Surrogate-model predictions

## P6/mmm LaGa2(0001)/P6_3/mmc Tm(0001) stack
ML-predicted r2SCAN+rVV10 results
work per unit area to separate the interface into two free surfaces: 2.95 J m-2

## P4/mmm NbIr(100)/Pnma PtGe(001) stack
ML-predicted r2SCAN+rVV10 results
work per unit area to separate the interface into two free surfaces: 3.67 J m-2

## I4/mmm TiAl3(112)/I4/mmm MoSi2(001) stack
ML-predicted r2SCAN+rVV10 results
work per unit area to separate the interface into two free surfaces: 2.91 J m-2

## Fd-3m LaRh2(110) on P21/c La2Si2O7(011)
ML-predicted r2SCAN+rVV10 results
remark: this method failed a lab check: work of separation
work per unit area to separate the interface into two free surfaces: 1.62 J m-2